Estimates from a network trained on simulations for materials that may not exist (not first-principles results):

Within ML-DFT-r2SCAN, SrYAuS3 (P-31m) (at 300 K) is found to have a frequency below which heat is carried (50%) of 44.5 cm-1.

Cs3Na9(BO3)4 (P1) (at 300 K) was studied in ML-r2SCAN+U, where its frequency below which heat is carried (50%) equals 38.1 cm-1.

Within ML-DFT-r2SCAN, Ca₂ZrSnSi₂O₁₀ (P1̄) (300 K) is found to have a frequency below which heat is carried (50%) of 84.0 cm-1.

Within ML-DFT-r2SCAN, PoS2F (C2/m) (at 300 K) is found to have a frequency below which heat is carried (50%) of 43.9 cm-1.